Rough figures, taken from calculations and perturbed at random

Compound	Space group	Case	Theory	Remark	Result
rhombohedral perovskite LaAlO3	-	O vacancy beside substitutional Mg on the Al sublattice	approximate HSE06	-	ε(+2/+1) measured down from the conduction band edge 5 eV
orthorhombic Si2N2O	-	N occupying one O site in the first coordination shell of a single Al atom replacing Si	approximate HSE06	-	0/-1 thermodynamic level below the CBM 5.53 eV
monoclinic HfO2	-	nearest-neighbor pair of an Y atom occupying a Hf site and substitutional N on the O sublattice	approximate HSE06	the host may rearrange around N_O–Y_Hf(+5); N_O–Y_Hf(+5) may not be converged	CBM-referenced depth of ε(+5/+4) 5.3 eV
wurtzite GaN	P63mc	Ca in place of one Ga atom paired with substitutional Sc on the Ga sublattice	approximate HSE06	-	E_C − ε(0/-1) 2.76 eV
bixbyite In2O3	Ia-3	Hf_In substitutional defect as a nearest neighbour of N at a site normally held by O	approximate HSE06	-	charge transition level (+2/+1) below the conduction band minimum 1.5 eV